barium bismuth oxide Ba$_{4}$Bi$_{2}$O (I4mm) by ML-r2SCAN meta-GGA → mean κ$_{lat}$ at room temperature with no phonon–isotope scattering (r2SCAN phonon BTE) 1.14 W/m-K
intermetallic BaTlBi (P3m1), temperature: 300 by ML-r²SCAN+rVV10 → mean κ$_{lat}$ at room temperature with no phonon–isotope scattering (r2SCAN phonon BTE) 1.52 W/m-K
CsAlSi2As4 (P2), temperature: 300 by ML-r2SCAN meta-GGA → mean κ$_{lat}$ at room temperature with no phonon–isotope scattering (r2SCAN phonon BTE) 3.4 W/m-K
zirconium osmium oxide ZrOsO$_{4}$ (P2/c), temperature: 300 by ML-r2SCAN meta-GGA → mean κ$_{lat}$ at room temperature with no phonon–isotope scattering (r2SCAN phonon BTE) 10.3 W/m-K
MgPtTeS6 (P-31c), at 300 K by ML-r2SCAN meta-GGA → isotopically pure lattice thermal conductivity 9.0 W/m-K
indium aluminum phosphide InAl$_{3}$P$_{4}$ (P$\bar{4}$3m), T = 300 K by ML-r2SCAN meta-GGA → isotopically pure lattice thermal conductivity 36 W/m-K
Cs3Au2O4 (P21) by ML-r2SCAN meta-GGA → mean κ$_{lat}$ at room temperature with no phonon–isotope scattering (r2SCAN phonon BTE) 0.89 W/m-K
MnBiTeO6 (P-31c), at 300 K by ML-r²SCAN+U → isotopically pure lattice thermal conductivity 4.1 W/m-K
K$_{2}$CdSiSe$_{4}$ (C2/c), temperature: 300 by ML-r²SCAN+rVV10 → mean κ$_{lat}$ at room temperature with no phonon–isotope scattering (r2SCAN phonon BTE) 0.38 W/m-K
indium vanadium selenide InVSe$_{4}$ (I4$_{1}$/a), T = 300 K by ML-r2SCAN meta-GGA → isotopically pure lattice thermal conductivity 1.16 W/m-K
Tl$_{2}$ZnBrF$_{3}$ (I4/mmm), T = 300 K by ML-r2SCAN meta-GGA → isotopically pure lattice thermal conductivity 0.85 W/m-K
calcium metatantalate (CaTa$_{2}$O$_{6}$) (C222$_{1}$) by ML-r2SCAN meta-GGA → mean κ$_{lat}$ at room temperature with no phonon–isotope scattering (r2SCAN phonon BTE) 4.0 W/m-K